Predictions of a model fitted to DFT for materials that may not exist (not simulated directly):

## Sr2CaAu4Ga3 [P-4m2]
ML-DFT-r2SCAN results
formation energy per atom: -0.66 eV per atom

## interface between Ru3Hf and ZrO2
ML-DFT-r2SCAN results
remark: a learned potential made the glass
unrelaxed interfacial separation energy per unit area: 3.05 J m⁻²

## Ba2CeCu4O8 [Cmmm]
ML-DFT-r2SCAN results
shear modulus G: 52 GPa

## BaAgTeCl [P4/nmm], Vac_Cl, in the growth that favours it most
ML-r²SCAN with HSE06 band edges results
remark: further charges may be stable
formation energy (EF = Eg/2): 1.60 eV

## amorphous Zn56Ge21Ga12Si11 oxide
ML-DFT-r2SCAN results
remark: a learned potential made the glass
DC dielectric constant: 10.4

## Si0.375Ge0.625/Si0.28125Ge0.71875 on Si(001)
ML-HSE06 + spin-orbit coupling results
remark: this method failed a lab check
VBM of Si0.375Ge0.625 relative to Si0.28125Ge0.71875: -0.10 eV

## rutile IrO2(110)/orthorhombic ScAlN2(010) [wurtzite (10-10)] contact
ML-r²SCAN+rVV10 with HSE06 band edges results
remark: this method failed a lab check
Schottky barrier height for electrons: 3.08 eV

## Zr2Ag3Al [P63/mmc]
ML-DFT-r2SCAN results
Drude plasma frequency: 3.56 eV

## CH3O4PZn [R-3]
ML-r²SCAN+rVV10 results
formation energy per atom: -1.41 eV per atom

## K2Nb3S6O18 [I41md]
ML-r²SCANh results
formation energy per atom: -1.90 eV per atom

## ZnGeAsP [Cc]
ML-r²SCAN+rVV10 results
formation energy per atom: -0.24 eV per atom

## AmGeF7 [P21]
ML-r²SCAN and HSE06 results
ion-clamped dielectric constant: 2.20